Estimated by a model fitted to DFT

estimated r²SCAN+rVV10 run on film of Nb3Si2 (100) on Cu3VS4 (100) (remark: this method failed a lab check: work of separation) finished: work of separation = 2.19 J/m²
estimated r²SCAN+rVV10 run on film of Cu (110) on KErS2 (10-14) (remark: this method failed a lab check: work of separation) finished: work of separation = 1.13 J/m²
estimated r²SCAN+rVV10 run on film of KMgF3 (100) on GaSb (100) finished: work of separation = 0.32 J/m²
estimated r²SCAN+rVV10 run on TiAl (101) in contact with Ta2Si (101) (remark: this method has passed no lab check, and failed one on pairs that react) finished: work of separation = 3.71 J/m²
estimated r²SCAN+rVV10 run on I4/mmm ZrAl3(001) on P-6m2 WN(10-10) finished: work of separation = 2.85 J/m²
estimated r²SCAN+rVV10 run on film of SrHCl (001) on BiSe2 (100) finished: work of separation = 0.38 J/m²
estimated r²SCAN+rVV10 run on film of 6H SiC (0001)B on GdVO4 (110) finished: work of separation = 1.8 J/m²
estimated r²SCAN+rVV10 run on film of ZrGe2 (010) on YScO3 (100) (remark: this method failed a lab check: work of separation) finished: work of separation = 1.39 J/m²